Surrogate-model predictions

1. film of ZnTiO₃ (10-14) on MgSc₂S₄ (110): estimated r2SCAN+rVV10 work of separation 1.3 J/m2
2. film of W₂B (101) on Ti₅Al₂C₃ (0001): estimated r2SCAN+rVV10 work of separation 5.09 J/m2
3. film of Sb (01-15) on Bi₂Te₂Se (0001): estimated r2SCAN+rVV10 (remark: this method failed a lab check: work of separation) work of separation 0.24 J/m2
4. film of SrAg₅ (11-21) on PrMg₂ (111): estimated r2SCAN+rVV10 work of separation 1.79 J/m2
5. film of Al (111) on CuAu (001): estimated r2SCAN+rVV10 work of separation 3.1 J/m2
6. Y (0001) coating on Mo-terminated SrMoO₃ (001): estimated r2SCAN+rVV10 (remark: this method has passed no lab check, and failed one on pairs that react) work of separation 2.85 J/m2
7. P-62m SrP(10-10) on P4/nmm LaCuOS(001): estimated r2SCAN+rVV10 work of separation 1.8 J/m2
8. film of YbPd (111) on Cu₂SnTe₃ (101): estimated r2SCAN+rVV10 work of separation 1.95 J/m2